Machine-learning estimates, not calculations

## monoclinic HfO2 in P2_1/c, Li(Hf)–F(O)
ML-estimated HSE results
association energy for F(O)^• + Li(Hf)^• -> (F(O)-Li(Hf))^•• (positive if bound): 0.2 eV